{"compound": "Lu6Ni3Ge4Pd9", "space_group": "R-3m", "method": "ML-r²SCAN", "bulk modulus [GPa]": 136}
{"compound": "barium fluoride (110) [Fm-3m] on top of cesium germanium iodide (11-20) [R3m]", "method": "ML-r2SCAN+rVV10 with HSE06 band edges", "valence offset (film less substrate) [eV]": -3.44}